Predictions of a model fitted to DFT for known or invented materials (not calculations).

When Li4AgGaAs2S (#66) is calculated with ML-HSE06, the formation energy is -0.80 eV/atom.

We ran ML-r²SCAN+rVV10 on a film of hafnium diboride (0001) on zirconium nitride (100) (remark: this method failed a lab check) and found that its work of separation is 3.58 J/m².

When SrGe2As2Se6 (#1) is calculated with ML-r²SCAN+rVV10, the shear modulus is 11.8 GPa.

We ran ML-r2SCAN on vanadium phosphide/indium arsenide (110) and found that its interface energy is 1.48 J/m².

We ran ML-r²SCAN+rVV10 with HSE06 band edges on I-4 Ti3Ge(100) on Fm-3m Cs2PtCl6(100) (remark: this method failed a lab check) and found that its electron barrier is 0.98 eV.

When an amorphous SiO2/HfO2 gate stack with 75% Lu–25% Ga oxide dipole layer is calculated with ML-r2SCAN (remark: a learned potential made the glass; this method failed a lab check; the HfO2 is largely crystalline), the threshold shift is -0.171 V.

When ML palladium disulfide/tin(100) is calculated with ML-r²SCAN+rVV10 with HSE06 band edges (remark: this method failed a lab check), the electron barrier is 0.48 eV.

When Yb2Mn(SeO4)2(BiO3)2 (#2) is calculated with ML-r²SCAN+U, the hole mass is 12.6 m_e.

We ran ML-r2SCAN on dilute-limit Ti incorporation in V (vanadium) (#217) and found that its heat of solution from its element is 0.30 eV.

When KSrCl3 (potassium strontium chloride) (#63) is calculated with ML-r2SCAN, the static dielectric constant is 6.6.

We ran ML-r2SCAN on the Fe-Zr-Ga-Al compound FeZrGaAl (#10) and found that its plasma frequency is 2.42 eV.

When amorphous Al–Si–Y–O (17.1 at.% Al, 14.1 at.% Si, 5.9 at.% Y and 62.8 at.% O) is calculated with ML-HSE06 (remark: a learned potential made the glass), the predicted gap with tail states is 5.63 eV.

When La0.5Y0.5LuO3/Sr0.5Pb0.5ZrO3 on KTaO3(001) is calculated with an ML model of a dielectric-dependent hybrid+SOC (remark: this method failed a lab check), the hole barrier from the first layer into the second is -0.35 eV.

We ran ML-r2SCAN on CePrH10RuPt (P-1) (at 300 K) and found that its isotopically pure lattice thermal conductivity is 3.4 W/(m K).

When Sc3Ge6N11 (P4bm) is calculated with ML-r²SCAN+rVV10, the hole mass is 1.78 m_e.

When amorphous Ga–Ti–O (37.6 at.% Ga, 2 at.% Ti and 60.4 at.% O) is calculated with an ML model of a learned potential, the density is 4.28 g/cm³.

We ran ML-r2SCAN on the carbon–nitrogen anti-site defect pair in Ga8C3N4 (#166) (charge: 0) and found that its energy to exchange two nearby atoms is -0.68 eV.

We ran ML-r2SCAN on the (001) surface of CoZnGa4 (Ibam) and found that its surface energy is 0.96 J/m2.

When the Ba-Zn-Al compound Ba2Zn6Al (#164) is calculated with ML-r2SCAN, the formation energy is -0.15 eV/atom.

When amorphous La–In–Sn–O (22.7 at.% La, 12.5 at.% In, 3.9 at.% Sn and 60.8 at.% O) is calculated with ML-r²SCAN+rVV10 (remark: a learned potential made the glass), the density is 6.41 g/cm³.

We ran ML-HSE06+SOC on the InGaSb (In content 18.75%)/InGaAs (In content 81.25%) heterojunction on a (001) In0.375Ga0.625Sb substrate (remark: this method failed a lab check) and found that its electron barrier from the first layer into the second is -0.71 eV.

We ran ML-r²SCAN+rVV10 with HSE06 band edges on Fd-3m Y2Ti2O7(110) on I-43m Li3NbO4(100) and found that its valence offset (film less substrate) is 0.10 eV.

We ran ML-r2SCAN on ZnP glass (atomic ratio Zn:P = 69:31) (remark: a learned potential made the glass) and found that its formation energy is -0.01 eV/atom.

When In0.625Ga0.375As0.5625P0.4375/Hg0.0625Zn0.9375S0.5625Te0.4375 on ZnSe(001) is calculated with ML-HSE06+SOC (remark: this method failed a lab check), the hole barrier from the first layer into the second is 0.33 eV.

We ran ML-HSE06 with spin-orbit coupling on Zn2Ga4Se5S3 (#11) and found that its predicted band gap is 2.17 eV.

We ran ML-r²SCAN with HSE06 band edges on WRh3/germanium(001) (remark: this method failed a lab check) and found that its electron barrier is 0.62 eV.

When HfGeSi3 (#10) is calculated with ML-r2SCAN, the plasma frequency is 2.82 eV.

When the Sr-Au-In compound Sr3Au9In2 (#71) is calculated with ML-r2SCAN, the formation energy is -0.59 eV/atom.

When the Ag-Zn-Ga compound Ag6ZnGa2 (#63) is calculated with ML-r2SCAN, the formation energy is 0.01 eV/atom.

When a (10-10)-oriented surface of ReN (rhenium mononitride) (#164) is calculated with ML-r²SCAN+rVV10, the surface energy is 2.84 J/m2.

When a-ZrO2 covered by BaCr, with 4.5 interfacial O atoms per nm² is calculated with ML-r2SCAN (remark: a learned potential made the glass), the unrelaxed work of separation is 2.93 J/m².

We ran ML-r²SCAN+rVV10 on amorphous AgSbSe (atomic ratio Ag:Sb:Se = 25:9:66) (remark: a learned potential made the glass) and found that its formation energy is -0.01 eV/atom.